# Approximate values from a learned model for real and hypothetical materials (not calculations)

CuAlP2Se6 (R3) by ML-r²SCAN+rVV10 => lattice vibrational free energy at 50 K 35.9 meV per atom
rhombohedral Cu2La (R-3m, no. 166) by ML-r2SCAN => spectral width of the hyperbolic regime 0.000 eV
hexagonal Hf5CuSb3 (P6_3/mcm, no. 193) by ML-r2SCAN => 11 component of the elastic stiffness tensor in Voigt notation 241 GPa
AsHS2 (Pna21) by ML-HSE06 => estimated fundamental gap including spin–orbit effects 3.23 eV
tetragonal La2AgGa10 (I4/mmm, no. 139) by ML-r2SCAN => product of resistivity and electron mean free path along the least favourable axis 68 ×10⁻¹⁶ Ω m²
tetragonal MgRh4Zn2Si (P4/mmm, no. 123) by ML-r2SCAN => characteristic Debye temperature Θ 450 K
tetragonal PaInSn2WO8 (P4, no. 75) by ML-r2SCAN => m* of holes parallel to the (001) plane 2.59 m_e
hexagonal In6PtPd2 (P-62m, no. 189) by ML-r2SCAN => lowest plasmon energy ħω_pl 11.8 eV